Estimates for ideal, clean interfaces

trigonal tantalum hemicarbide (10$\bar{1}$0)/scheelite-type hafnium germanate (001) junction / ML-r²SCAN+rVV10 (remark: this method failed a lab check: work of separation) / work of separation per unit area: 3.07 J/m^2
tetragonal VNi$_3$(001)/orthorhombic scandium digermanide (010) junction / ML-r²SCAN+rVV10 / work of separation per unit area: 4.08 J/m^2
Pt(001) on OsO2(101) (rutile structure) / ML-r²SCAN+rVV10 (remark: this method has passed no lab check, and failed one on pairs that react) / interface separation energy: 2.42 J/m^2
monoclinic scandium niobate (110)/monoclinic HZO(001) [ferroelectric hafnia (100)] junction / ML-r²SCAN+rVV10 / work of separation per unit area: 1.52 J/m^2
Fm-3m Pd(110) on Pm-3m CuAu3(100) / ML-r²SCAN+rVV10 / work of separation per unit area: 3.41 J/m^2
hexagonal tungsten disulfide (0001)/tetragonal lead titanate (100) junction / ML-r²SCAN+rVV10 / work of separation per unit area: 0.46 J/m^2
orthorhombic dinickel germanide (101)/tetragonal FeNi(101) junction / ML-r²SCAN+rVV10 / work of separation per unit area: 3.71 J/m^2
antiperovskite Ti$_3$InN(110)/rhombohedral cesium germanium iodide (11$\bar{2}$0) junction / ML-r²SCAN+rVV10 (remark: this method failed a lab check: work of separation) / work of separation per unit area: 2.39 J/m^2